# Predictions of a model fitted to DFT for known or invented materials

We ran ML-HSE06 + spin-orbit coupling on the In₀.₉₃₇₅Al₀.₀₆₂₅As₀.₈₇₅P₀.₁₂₅–In₀.₅Al₀.₅As₀.₈₇₅P₀.₁₂₅ heterointerface, strained to InAs₀.₁₂₅P₀.₈₇₅ (001) and found that its predicted band gap of In₀.₅Al₀.₅As₀.₈₇₅P₀.₁₂₅ is 1.45 eV.
We ran ML-HSE06 + spin-orbit coupling on In0.5Ga0.5As/GaAs0.125P0.875 on In0.8125Ga0.1875P(110) and found that its predicted band gap of GaAs₀.₁₂₅P₀.₈₇₅ is 1.06 eV.
We ran ML-HSE06 + spin-orbit coupling on GaAs/Al0.5625Ga0.4375As0.8125P0.1875 on GaAs(110) and found that its predicted band gap of Al₀.₅₆₂₅Ga₀.₄₃₇₅As₀.₈₁₂₅P₀.₁₈₇₅ is 1.96 eV.
When In0.1875Al0.8125As/Al0.75Ga0.25P on InAs(001) is calculated with ML-HSE06 + spin-orbit coupling, the predicted band gap of Al₀.₇₅Ga₀.₂₅P is 0.70 eV.
We ran ML-HSE06 + spin-orbit coupling on the Al₀.₅In₀.₅P–Mg₀.₈₇₅Hg₀.₁₂₅S heterointerface, strained to GaAs (001) and found that its predicted band gap of Hg₀.₁₂₅Mg₀.₈₇₅S is 3.43 eV.
We ran ML-HSE06 + spin-orbit coupling on Al0.625Ga0.375As/AlAs on AlAs(110) and found that its predicted band gap of AlAs is 1.99 eV.
We ran ML-HSE06 + spin-orbit coupling on the Al₀.₂₅Ga₀.₇₅As₀.₅P₀.₅–Ga₀.₂₅Al₀.₇₅P heterointerface, strained to Si₀.₅Ge₀.₅ (110) and found that its predicted band gap of Al₀.₇₅Ga₀.₂₅P is 2.10 eV.
When the Al₀.₉₃₇₅Ga₀.₀₆₂₅As₀.₅₆₂₅P₀.₄₃₇₅–Ge heterointerface, strained to ZnSe₀.₄₃₇₅Te₀.₅₆₂₅ (001) is calculated with ML-HSE06 + spin-orbit coupling, the predicted band gap of Ge is 0.327 eV.
When the Ge₀.₇₈₁₂₅Si₀.₂₁₈₇₅–Ge₀.₆₅₆₂₅Si₀.₃₄₃₇₅ heterointerface, strained to Si₀.₁₈₇₅Ge₀.₈₁₂₅ (001) is calculated with ML-HSE06 + spin-orbit coupling, the predicted band gap of Si₀.₃₄₃₇₅Ge₀.₆₅₆₂₅ is 0.85 eV.
We ran ML-HSE06 + spin-orbit coupling on the Ga₀.₁₂₅In₀.₈₇₅As–In₀.₁₈₇₅Al₀.₈₁₂₅As₀.₇₅Sb₀.₂₅ heterointerface, strained to InP (001) and found that its predicted band gap of In₀.₁₈₇₅Al₀.₈₁₂₅As₀.₇₅Sb₀.₂₅ is 1.66 eV.
When the AlP₀.₇₅As₀.₂₅–Cd₀.₃₇₅Zn₀.₆₂₅S heterointerface, strained to GaP (110) is calculated with ML-HSE06 + spin-orbit coupling, the predicted band gap of Zn₀.₆₂₅Cd₀.₃₇₅S is 2.75 eV.
We ran ML-HSE06 + spin-orbit coupling on the Al₀.₇₅In₀.₂₅Sb–In₀.₁₈₇₅Ga₀.₈₁₂₅As₀.₁₈₇₅Sb₀.₈₁₂₅ heterointerface, strained to GaSb (110) and found that its predicted band gap of In₀.₁₈₇₅Ga₀.₈₁₂₅As₀.₁₈₇₅Sb₀.₈₁₂₅ is 0.326 eV.